Estimates for ideal, clean interfaces

ML-estimated r2SCAN+rVV10 run on Im-3m Mo(100) on Fm-3m YB12(110) finished: W_sep = 5.11 J/m2
ML-estimated r2SCAN+rVV10 run on ε-Ni3N (10-11) grown on monoclinic Pt3Si (110) finished: W_sep = 4 J/m2
ML-estimated r2SCAN+rVV10 run on orthorhombic SrSn (001) grown on hexagonal LiPd (10-11) finished: W_sep = 1.66 J/m2
ML-estimated r2SCAN+rVV10 run on Pm-3m ZrRh3(100) on Fm-3m Cu(110) finished: W_sep = 3.58 J/m2
ML-estimated r2SCAN+rVV10 run on tetragonal Ga2AsP (112) [zincblende (110)] grown on zinc-blende AgI (110) finished: W_sep = 0.55 J/m2
ML-estimated r2SCAN+rVV10 run on CsCl-type PrMg (110) grown on orthorhombic NiGe (101) finished: W_sep = 2.68 J/m2
ML-estimated r2SCAN+rVV10 run on Cu3Au-type VIr3 (100) grown on hexagonal Sm (0001) finished: W_sep = 4.34 J/m2
ML-estimated r2SCAN+rVV10 run on D03-ordered Fe3Al (110) grown on tetragonal PrOI (001) (remark: this method failed a lab check: work of separation) finished: W_sep = 0.35 J/m2
ML-estimated r2SCAN+rVV10 run on Pm-3m TbHg(110) on P-43m Cu3TaS4(110) (remark: this method failed a lab check: work of separation) finished: W_sep = 1.9 J/m2
ML-estimated r2SCAN+rVV10 run on hexagonal C (0001) grown on tetragonal AgGaSe2 (101) (remark: this method failed a lab check: work of separation) finished: W_sep = 0.24 J/m2
ML-estimated r2SCAN+rVV10 run on tetragonal Sn (100) grown on cubic SrHg (111) finished: W_sep = 1.38 J/m2
ML-estimated r2SCAN+rVV10 run on cubic ScSe (100) grown on cubic TiN (100) finished: W_sep = 0.79 J/m2